# Approximate values from a learned model for known or invented materials (not calculations)

| Crystal | Symmetry | Functional | Lowest plasma frequency [eV] |
|---|---|---|---|
| Ti2PdGe2 | No. 12 | ML-r2SCAN | 1.90 |
| SrAu2B2 | No. 139 | ML-r2SCAN | 3.53 |
| Y2PtCu3Al4 | P-4m2 | ML-r2SCAN | 4.29 |
| Sm3Ru2Si2 | No. 63 | ML-r2SCAN | 1.67 |